Estimated by a model fitted to DFT

Calculations on the cubic PtAl(110)/rhombohedral LiPb(11-20) interface with ML-r2SCAN+rVV10 yield a work of separation (WoS) of 2.07 J/m².

With ML-r2SCAN+rVV10, we obtain for the hexagonal TaS2(0001)/chalcopyrite AgGaTe2(110) interface (remark: this method failed a lab check: work of separation) a work of separation (WoS) of 0.27 J/m².

With ML-r2SCAN+rVV10, we obtain for the hexagonal Hf(0001)/tetragonal Ni2B(211) interface a work of separation (WoS) of 5.1 J/m².

With ML-r2SCAN+rVV10, we obtain for the L21 Co2MnSn(100)/tetragonal TaRu(110) interface a work of separation (WoS) of 4.93 J/m².